# Output of a DFT surrogate for materials that may not exist (not first-principles results)

[ML-r2SCAN+rVV10 with HSE06 band edges] germanium diselenide (Fdd2, No. 43), point defect Al_Ge (remark: further charges may be stable): transition level ε(0/−) measured from the VBM = 0.7 eV
[ML-r2SCAN+rVV10 with HSE06 band edges] RbLuTe2 (R-3m), Zr on Lu's site (remark: further charges may be stable): transition level ε(0/−) measured from the VBM = 1.9 eV
[ML-r2SCAN with HSE06 band edges] platinum tetrafluoride (Fdd2, No. 43), point defect S_F (remark: further charges may be stable): transition level ε(0/−) measured from the VBM = 3.0 eV
[ML-r2SCAN+rVV10 with HSE06 band edges] Rb2Cr2NpS6 (C2/m), Rb vacancy (remark: further charges may be stable): transition level ε(0/−) measured from the VBM = 0.5 eV
[ML-r2SCAN with HSE06 band edges] InGaO3 (indium gallium oxide) (P6_3/mmc, No. 194), point defect Mg_Ga (remark: further charges may be stable): transition level ε(0/−) measured from the VBM = 1.1 eV
[ML-r2SCAN+rVV10 with HSE06 band edges] InSe (P63/mmc), C on Se's site (remark: further charges may be stable): transition level ε(0/−) measured from the VBM = 0.6 eV
[ML-r2SCAN with HSE06 band edges] C10H13Br2N (Fdd2, No. 43), point defect N_i (remark: further charges may be stable): transition level ε(0/−) measured from the VBM = 2.5 eV
[ML-r2SCAN with HSE06 band edges] GaNOZn (Pca2_1, No. 29), point defect Mg_Ga (remark: further charges may be stable): transition level ε(0/−) measured from the VBM = 0.7 eV
[ML-r2SCAN with HSE06 band edges] AsBaFZn (P-1, No. 2), point defect O_F (remark: further charges may be stable): transition level ε(0/−) measured from the VBM = 0.0 eV
[ML-r2SCAN with HSE06 band edges] ZnWN2 (P63/mmc), Cr on W's site (remark: further charges may be stable): transition level ε(0/−) measured from the VBM = 0.2 eV
[ML-r2SCAN with HSE06 band edges] Ag2ZnGeS4 (I-4), Li on Zn's site (remark: further charges may be stable): transition level ε(0/−) measured from the VBM = 0.1 eV
[ML-DD-RSH-CAM] Ga2PuO5 (gallium plutonium oxide) (Cmcm, No. 63), point defect Mg_Ga (remark: further charges may be stable): transition level ε(0/−) measured from the VBM = 1.8 eV